Surrogate-model predictions for possibly hypothetical materials.

| compound | symmetry | system | method | remark | (1−/0) defect level above the top of the valence band [eV] |
|---|---|---|---|---|---|
| Sr6Y2Ga4Se15 | C2 | yttrium-site vanadium | ML-DFT-HSE06 | further charges may be stable | 1.25 |
| Y2O3 | C2/m | Pd on Y's site | ML-r2SCAN with HSE06 band edges | further charges may be stable | 2.29 |
| Ba2Gd3Y2MnGaS12 | P-1 | manganese-site vacancy (VMn) | ML-r2SCAN+rVV10 with HSE06 band edges | further charges may be stable | 0.72 |
| Li8HfO6 | R-3 | oxygen-site vacancy (VO) | ML-DD-RSH-CAM | further charges may be stable | 7.78 |